## PdAs₂ (space group Fm3̄m, #225)
ML-r2SCAN+rVV10 results
Im ε_inter at ħω = 1.5 eV: 31.7

## Zr₂PdZn (space group Fm3̄m, #225)
ML-r2SCAN results
Im ε_inter at ħω = 1.5 eV: 18.0

## Y₂NiCoZn (space group Imm2, #44)
ML-r2SCAN results
Im ε_inter at ħω = 1.5 eV: 24.7

## BiPt₂Cu (space group Imma, #74)
ML-r2SCAN results
Im ε_inter at ħω = 1.5 eV: 32.4

## Sr₂WZn₄Ge₃ (space group P4̄m2, #115)
ML-r2SCAN results
Im ε_inter at ħω = 1.5 eV: 17.2

## Y₆Mg₂Ag₃Pd (space group Immm, #71)
ML-r2SCAN results
Im ε_inter at ħω = 1.5 eV: 12.6

## CaAgAl₂ (space group Cmcm, #63)
ML-r2SCAN results
Im ε_inter at ħω = 1.5 eV: 21.3

## Pr5ON4 (space group Immm)
ML-r2SCAN results
Im ε_inter at ħω = 1.5 eV: 0.403

## Na₃Y₁₈BIr₁₆Rh₃ (space group I4/mmm, #139)
ML-r2SCAN results
Im ε_inter at ħω = 1.5 eV: 21.2

## Mg2Pd4TeGa (space group R-3m)
ML-r2SCAN results
Im ε_inter at ħω = 1.5 eV: 12.7

## V₃Ru₄Cu (space group R3̄m, #166)
ML-r2SCAN results
Im ε_inter at ħω = 1.5 eV: 54.9

## Al₅Ga (space group Cmmm, #65)
ML-r2SCAN results
Im ε_inter at ħω = 1.5 eV: 36.6

## ScOZn₁₇ (space group R3m, #160)
ML-r2SCAN results
Im ε_inter at ħω = 1.5 eV: 35.0

## Co₄Pd₂Pt (space group Cmmm, #65)
ML-r2SCAN results
Im ε_inter at ħω = 1.5 eV: 30.1

## ZrMo₄ (space group C2/m, #12)
ML-r2SCAN results
Im ε_inter at ħω = 1.5 eV: 36.1

## Ti₅Pb₂As (space group I4/mcm, #140)
ML-r2SCAN results
Im ε_inter at ħω = 1.5 eV: 23.1

## CuAuY2 (space group Fm-3m)
ML-r2SCAN results
Im ε_inter at ħω = 1.5 eV: 6.8

## Ca2Ru3B5 (space group C2)
ML-r2SCAN results
Im ε_inter at ħω = 1.5 eV: 13.6

## CaSc₁₁Pd (space group C2/m, #12)
ML-r2SCAN results
Im ε_inter at ħω = 1.5 eV: 21.7

## Y₂Ga₃Si₂ (space group C2/m, #12)
ML-r2SCAN results
Im ε_inter at ħω = 1.5 eV: 34.7

## Ti2TaC2N (space group P-3m1)
ML-r2SCAN results
Im ε_inter at ħω = 1.5 eV: 7.8

## BaMg₄Zn₅ (space group P4/mmm, #123)
ML-r2SCAN results
Im ε_inter at ħω = 1.5 eV: 26.7

## TiPd₃Si (space group P4mm, #99)
ML-r2SCAN results
Im ε_inter at ħω = 1.5 eV: 28.4

## Ba₅Sr₄Y₅Au₂ (space group R3̄m, #166)
ML-r2SCAN results
Im ε_inter at ħω = 1.5 eV: 16.9

## Mg₂Co₈Al (space group C2/m, #12)
ML-r2SCAN results
Im ε_inter at ħω = 1.5 eV: 22.6

## Zr₅Co₄As₄ (space group I4/m, #87)
ML-r2SCAN results
Im ε_inter at ħω = 1.5 eV: 25.6

## MgRu₂Al₁₀ (space group Cmcm, #63)
ML-r2SCAN results
Im ε_inter at ħω = 1.5 eV: 30.5

## Cr₄ZnAlC₂ (space group P6̄m2, #187)
ML-r2SCAN results
Im ε_inter at ħω = 1.5 eV: 25.4

## Cu₈Sn₃ (space group C2/m, #12)
ML-r2SCAN results
Im ε_inter at ħω = 1.5 eV: 23.3

## Sc6AuS5 (space group C2/m)
ML-r2SCAN results
Im ε_inter at ħω = 1.5 eV: 22.8

## BaPdSn₂P (space group I4mm, #107)
ML-r2SCAN results
Im ε_inter at ħω = 1.5 eV: 17.0

## BaCu₂Cd (space group R3̄m, #166)
ML-r2SCAN results
Im ε_inter at ħω = 1.5 eV: 13.6